1. Fr3RhH6 (Fm-3m), neutral Rh vacancy, Rh-rich: ML-DFT (r2SCAN) formation enthalpy 2.91 eV
2. LiTl(BrO3)4 (R-3m): ML-hybrid DFT (HSE06) estimated energy gap 3.87 eV
3. Be2Al5Zn3Ga5Te20 (P31m), N on Te's site, in the growth that favours it most: ML-r2SCAN+rVV10 with HSE06 band edges (remark: further charges may be stable) defect formation enthalpy with the Fermi energy at midgap 2.58 eV
4. amorphous Se₇₁Si₁₅Sb₇S₇: ML-hybrid DFT (HSE06) (remark: a learned potential made the glass) estimated bandgap without tail states 2.27 eV
5. a-Al₂O₃ with a NLa metal gate: ML-DFT (r2SCAN) (remark: a learned potential made the glass; this method failed a lab check) effective metal work function 3.46 eV
6. SrMn2As2 (P-3m1), neutral Sr vacancy, Sr-rich: ML-DFT (r2SCAN) formation enthalpy 3.76 eV
7. CdGa3SiP5 (C2221): ML-DFT (r2SCAN) κ_L (avg., isotopically pure, 300 K, r2SCAN-BTE) 22.0 W/m·K
8. monolayer MoSSe (Se side down) on ZrSiS: ML-r2SCAN+rVV10 with HSE06 band edges (remark: this method failed a lab check) electron Schottky barrier 1.25 eV
9. LiZnSiRu₂Au₃ (R3m, rhombohedral): ML-DFT (r2SCAN) intraband plasma frequency 4.37 eV
10. C₁₀H₁₀N₂ (P2₁, monoclinic): ML-r2SCAN+rVV10 hole effective mass m_h* 5.4 m_e
11. VCrPd₄ (P4/mmm, tetragonal): an ML model of the bands' velocities (r2SCAN, with PBEsol's spin-orbit correction) intraband plasma energy at the r2SCAN level 3.56 eV
12. (103)-oriented SrAs₂Mo₂N₆ surface (I4/mmm, tetragonal): ML-DFT-PBEsol surface energy γ 0.66 J m-2
13. VAu₂ contact on InAs (001): ML-DFT (r2SCAN) interface energy 0.66 J m-2
14. (201)-oriented MgReNi₂ surface (Pnma, orthorhombic): ML-DFT (r2SCAN) surface energy γ 2.00 J m-2
15. GaAs₁₋ₓPₓ (x = 0.625)/In₀.₁₂₅Al₀.₈₇₅As₀.₈₇₅P₀.₁₂₅ heterostructure grown on GaP(001): ML-HSE06 + SOC (remark: this method failed a lab check) VBM of GaAs₀.₃₇₅P₀.₆₂₅ relative to In₀.₁₂₅Al₀.₈₇₅As₀.₈₇₅P₀.₁₂₅ 0.12 eV
16. La₈Cu₇MnO₂₄ (P312, trigonal): ML-r2SCAN+U intraband plasma frequency 1.60 eV
17. BaMgSrF6 (P-31c): ML-r2SCAN+U (remark: without LO-TO splitting) highest optical phonon frequency at Γ 494 cm^-1
18. Bi impurity in Ag at T = 600 K: ML-DFT (r2SCAN) intergranular segregation free energy -0.33 eV
19. TaPt6Cu5 (Cmmm): ML-DFT (r2SCAN) intraband plasma frequency 4.82 eV
20. Pb2ZnFeO6 (R3): ML-r2SCAN+U K_0 142 GPa
21. Cu5Pt2SO10 (P4mm), (210) surface: ML-DFT (r2SCAN) E_vac − E_VBM 5.65 eV
22. Zn3Al on amorphous SiO2: ML-DFT (r2SCAN) (remark: a learned potential made the glass; this method failed a lab check) effective metal work function 4.03 eV
23. LaYO3/Ba0.5Pb0.5SnO3 on LaScO3(001): an ML model of a dielectric-dependent hybrid + SOC (remark: this method failed a lab check) CBM of Ba₀.₅Pb₀.₅SnO₃ relative to LaYO₃ -3.79 eV
24. Mg₈Au (I4/mmm, tetragonal): ML-DFT (r2SCAN) ΔH_f -0.13 eV per atom